Estimated by a model fitted to DFT

According to surrogate r2SCAN+rVV10, a TiSb₂(110) (I4/mcm)/V₃B₂(100) (P4/mbm) junction has a work per unit area to separate the interface into two free surfaces of 3.23 J m⁻².
According to surrogate r2SCAN+rVV10, Pm-3m LaMg(100) on I4/mmm MoSi2(001) has a work per unit area to separate the interface into two free surfaces of 2.93 J m⁻².
According to surrogate r2SCAN+rVV10, Ibam Ti6Ge5(010) on Fd-3m LaRu2(110) has a work per unit area to separate the interface into two free surfaces of 3.96 J m⁻².
According to surrogate r2SCAN+rVV10, a Pa(110) (I4/mmm)/TaMoN(001) (P4/nmm) junction has a work per unit area to separate the interface into two free surfaces of 2.95 J m⁻².
According to surrogate r2SCAN+rVV10, a MnSb(101̄0) (P6₃/mmc)/Ga₂O₃(100) (C2/m) junction (remark: this method failed a lab check: work of separation) has a work per unit area to separate the interface into two free surfaces of 0.32 J m⁻².
According to surrogate r2SCAN+rVV10, a TiSi₂(001) (Cmcm)/HoS(100) (Fm3̄m) junction has a work per unit area to separate the interface into two free surfaces of 1.5 J m⁻².
At the surrogate r2SCAN+rVV10 level, a WC(101̄0) (P6̄m2)/ZnAl₂O₄(100) (Fd3̄m) junction (remark: this method failed a lab check: work of separation) shows a work per unit area to separate the interface into two free surfaces of 1.65 J m⁻².
According to surrogate r2SCAN+rVV10, a BaAu₂P₄(011) (Fddd)/CdCl₂(0001) (R3̄m) junction has a work per unit area to separate the interface into two free surfaces of 0.24 J m⁻².
According to surrogate r2SCAN+rVV10, a K₂Pt(110) (Fm3̄m)/BiVO₄(010) (Pbcn) junction has a work per unit area to separate the interface into two free surfaces of 0.78 J m⁻².
According to surrogate r2SCAN+rVV10, P63/mmc Pm(0001) on F-43m ScPdSb(100) (remark: this method failed a lab check: work of separation) has a work per unit area to separate the interface into two free surfaces of 2.14 J m⁻².
According to surrogate r2SCAN+rVV10, a SrZrO₃(110) (Pm3̄m)/Ba₃MgNb₂O₉(112̄0) (P3̄m1) junction has a work per unit area to separate the interface into two free surfaces of 2.35 J m⁻².
At the surrogate r2SCAN+rVV10 level, a TiN(100) (Fm3̄m)/PdSi(111) (Pnma) junction shows a work per unit area to separate the interface into two free surfaces of 1.44 J m⁻².
At the surrogate r2SCAN+rVV10 level, a BaCO₃(001) (Pnma)/Ca₂SiO₄(110) (Pnma) junction shows a work per unit area to separate the interface into two free surfaces of 1.21 J m⁻².
According to surrogate r2SCAN+rVV10, a TiRu(111) (Pm3̄m)/BiVO₄(010) (Pbcn) junction (remark: this method failed a lab check: work of separation) has a work per unit area to separate the interface into two free surfaces of 2.49 J m⁻².
At the surrogate r2SCAN+rVV10 level, a PtIn₂(111) (Fm3̄m)/ZrC(100) (Fm3̄m) junction shows a work per unit area to separate the interface into two free surfaces of 1.47 J m⁻².
According to surrogate r2SCAN+rVV10, a CsBr(110) (Pm3̄m)/SrO₂(001) (I4/mmm) junction has a work per unit area to separate the interface into two free surfaces of 0.34 J m⁻².
At the surrogate r2SCAN+rVV10 level, AgMg(110) on RuO2(100) (rutile structure) (remark: this method has passed no lab check, and failed one on pairs that react) shows a reversible work per unit area to separate the interface into two free surfaces of 2.55 J m⁻².
According to surrogate r2SCAN+rVV10, Pm-3m Cu3Au(110) on P-421c Pd4S(001) has a work per unit area to separate the interface into two free surfaces of 3.63 J m⁻².
At the surrogate r2SCAN+rVV10 level, F-43m BP(110) on R3m BaTiO3(11-20) shows a work per unit area to separate the interface into two free surfaces of 1.58 J m⁻².
At the surrogate r2SCAN+rVV10 level, a Ti₂GaN(0001) (P6₃/mmc)/LaRh₂(100) (Fd3̄m) junction shows a work per unit area to separate the interface into two free surfaces of 4.06 J m⁻².
At the surrogate r2SCAN+rVV10 level, a Co₂Si(001) (Pnma)/Te(101̄0) (P3₁21) junction (remark: this method failed a lab check: work of separation) shows a work per unit area to separate the interface into two free surfaces of 2.27 J m⁻².
At the surrogate r2SCAN+rVV10 level, a ScAs(100) (Fm3̄m)/Bi₂SiO₅(100) (Cmc2₁) junction (remark: this method failed a lab check: work of separation) shows a work per unit area to separate the interface into two free surfaces of 1.73 J m⁻².
According to surrogate r2SCAN+rVV10, an IrO₂(101) (P4₂/mnm)/TaN(100) (Fm3̄m) junction has a work per unit area to separate the interface into two free surfaces of 4.26 J m⁻².
According to surrogate r2SCAN+rVV10, a Cs₂TeBr₆(100) (Fm3̄m)/YN(100) (Fm3̄m) junction has a work per unit area to separate the interface into two free surfaces of 0.17 J m⁻².
According to surrogate r2SCAN+rVV10, a WSi₂(001) (I4/mmm)/Ta₄AlC₃(0001) (P6₃/mmc) junction has a work per unit area to separate the interface into two free surfaces of 4.54 J m⁻².
According to surrogate r2SCAN+rVV10, P4/mmm MnPt(001) on Pm-3m SrMg(100) has a work per unit area to separate the interface into two free surfaces of 2.96 J m⁻².
At the surrogate r2SCAN+rVV10 level, a TmTl(110) (Pm3̄m)/YIr₂(100) (Fd3̄m) junction shows a work per unit area to separate the interface into two free surfaces of 3.16 J m⁻².
According to surrogate r2SCAN+rVV10, a Ni₂In₃(011̄1) (P3̄m1)/NiSb₂(101) (Pnnm) junction has a work per unit area to separate the interface into two free surfaces of 1.64 J m⁻².
According to surrogate r2SCAN+rVV10, a LaPb₃(100) (Pm3̄m)/GeS(100) (Pnma) junction (remark: this method failed a lab check: work of separation) has a work per unit area to separate the interface into two free surfaces of 0.89 J m⁻².
At the surrogate r2SCAN+rVV10 level, a CeO₂(110) (Fm3̄m)/Bi₂MgO₆(110) (P4₂/mnm) junction shows a work per unit area to separate the interface into two free surfaces of 1.41 J m⁻².
At the surrogate r2SCAN+rVV10 level, a Ti₅Se₄(110) (I4/m)/CdCN₂(011̄2) (R3̄m) junction (remark: this method failed a lab check: work of separation) shows a work per unit area to separate the interface into two free surfaces of 0.92 J m⁻².
At the surrogate r2SCAN+rVV10 level, the CuAu(101)/BaO(001) interface (remark: this method failed a lab check: a work of adhesion's change between two substrates) shows a reversible work per unit area to separate the interface into two free surfaces of 0.85 J m⁻².